Values estimated by a neural network (not calculations):

Calculations on tetragonal Sn(100) on trigonal CaMg2Sb2(0001) with ML-r²SCAN+rVV10 with HSE06 band edges (remark: this method failed a lab check) yield an E_c − E_F at the interface of 0.97 eV.
With ML-r²SCAN+U, we obtain for Ru2SrO5 (Cmcm) (at T = 300 K) an isotopically pure lattice thermal conductivity of 6.1 W m⁻¹ K⁻¹.
With ML-DFT-r2SCAN, we obtain for Na2Y3Co2Sn7Au (P4mm) a Drude plasma energy ħΩ_p of 3.22 eV.
With ML-r²SCAN+rVV10, we obtain for MgPdF6 (R-3) a bulk modulus B of 45.3 GPa.
With ML-DFT-HSE06, we obtain for BiNiSe (P2_13) a predicted E_gap of 0.00 eV.
Calculations on orthorhombic Mo2C(101) on tetragonal CdZnTe2(112) [zincblende (110)] with ML-r²SCAN+rVV10 with HSE06 band edges (remark: this method failed a lab check) yield an E_c − E_F at the interface of 0.55 eV.
Calculations on a single Na ↔ W site swap in NaBiW2O8 (P-1) (charge: 0) with ML-DFT-r2SCAN yield a swap energy ΔE_swap for two nearby atoms of 3.56 eV.
Calculations on Ba4Sr2Y6O15 (R-3c) with ML-r²SCANh yield a predicted E_gap of 4.75 eV.
With ML-DFT-r2SCAN, we obtain for CsRbLiU2As3O15 (I-4m2) a clamped-ion permittivity ε_∞ computed with the r2SCAN functional of 3.02.
With ML-HSEsol, we obtain for Be7CuHg14BiTe23 (Ccce) a predicted E_gap of 0.76 eV.
With ML-DFT-HSE06, we obtain for a substitutional germanium impurity at the arsenic site (GeAs) in Sr3Al2As4 (C2/c) (remark: further charges may be stable) a (-/0) level relative to the valence band maximum of 0.45 eV.
With ML-DFT-r2SCAN, we obtain for an isolated Ir impurity in Fe (Fm-3m) a ΔH_sol (elemental solute reference) of -0.22 eV.
Calculations on RbSrBO3 (Pnma) with ML-DFT-r2SCAN yield an elastic shear modulus of 25.5 GPa.
Calculations on Si on As's site in BeAs2 (C2/c) (in the growth that favours it most) with ML-r²SCAN with HSE06 band edges (remark: further charges may be stable) yield a formation energy with the Fermi level at midgap of 1.03 eV.
Calculations on Fd-3m LiZn(110) on P63/mmc Na3As(0001) with ML-r²SCAN+rVV10 with HSE06 band edges (remark: this method failed a lab check) yield an E_c − E_F at the interface of -0.11 eV.
Calculations on Cu2SbTe3 (Immm) with ML-r²SCAN+rVV10 yield a Drude plasma energy ħΩ_p of 4.53 eV.
Calculations on SiO2–Nb2O5–Ta2O5 glass (80.2 mol% SiO2, 13.2 mol% Nb2O5, 6.6 mol% Ta2O5) with ML-r²SCAN+rVV10 (remark: a learned potential made the glass) yield a density of 3.20 g/cm³.
With ML-DFT-HSE06, we obtain for a substitutional nitrogen impurity at the oxygen site (NO) in Gd3Lu13O24 (C2) (remark: further charges may be stable) a (-/0) level relative to the valence band maximum of 2.22 eV.
Calculations on IrZrAu2 (P4/mmm) with ML-DFT-r2SCAN yield an elastic shear modulus of 56 GPa.
Calculations on MgO–SiO2–Al2O3–TiO2 glass (51.5 mol% MgO, 42.3 mol% SiO2, 3.1 mol% Al2O3, 3.1 mol% TiO2) with an ML model of a learned potential yield a density of 2.69 g/cm³.
With ML-DFT-r2SCAN, we obtain for the (010) surface plane of ordered Hf0.5Ti0.5Nb3 (Cmmm) a surface energy σ of 2.09 J/m².
With ML-DFT-r2SCAN, we obtain for a single Ga ↔ Sn site swap in Sn2GaN (P6_3/mmc) (charge: 0) a swap energy ΔE_swap for two nearby atoms of 0.38 eV.
With ML-DFT-r2SCAN, we obtain for La2Al3Ga3O12 (R-3m) a heat of formation of -2.98 eV atom⁻¹.
Calculations on monoclinic TaAs2(100) on tetragonal BaO2(001) with ML-r²SCAN+rVV10 with HSE06 band edges (remark: this method failed a lab check) yield an E_c − E_F at the interface of 2.47 eV.